Surrogate-model predictions

Calculations on a P4/mmm NbRu (111)/P2/c GdTaO4 (001) junction with ML-predicted r2SCAN+rVV10 (remark: this method failed a lab check: work of separation) yield a work of separation (WoS) of 2.27 J/m2.
With ML-predicted r2SCAN+rVV10, we obtain for a Cmcm CaAg (111)/Im-3m Li (100) junction a work of separation (WoS) of 1.06 J/m2.
With ML-predicted r2SCAN+rVV10, we obtain for a P4_2/mnm Ti2N (110)/Fm-3m ThN (111) junction a work of separation (WoS) of 3.04 J/m2.
With ML-predicted r2SCAN+rVV10, we obtain for P63/mmc Os(0001) on P42/mnm MgSb2O6(001) (remark: this method failed a lab check: work of separation) a work of separation (WoS) of 3.19 J/m2.
Calculations on a P2_1/c MoO2 (100)/Fd-3m LaRh2 (111) junction with ML-predicted r2SCAN+rVV10 yield a work of separation (WoS) of 2.11 J/m2.
Calculations on a P6/mmm YB2 (11-20)/Pm-3m BaNbO3 (100) junction with ML-predicted r2SCAN+rVV10 yield a work of separation (WoS) of 2.08 J/m2.
With ML-predicted r2SCAN+rVV10, we obtain for a film of Co (0001) on B-terminated HfB2 (0001) (remark: this method has passed no lab check, and failed one on pairs that react) an interfacial cleavage energy of 5.09 J/m2.
With ML-predicted r2SCAN+rVV10, we obtain for a Fm-3m Ca (111)/Fm-3m Ag (100) junction a work of separation (WoS) of 1.75 J/m2.